Machine-learning estimates for real and hypothetical materials (not simulated directly):

We ran ML-r2SCAN+rVV10 on monoclinic Sn$_2$GeTe$_3$ (Pm) and found that its mean electron mass is 0.192 m_e.

When La3Gd5O12 (I212121) is calculated with ML-r²SCAN, the mean electron mass is 0.68 m_e.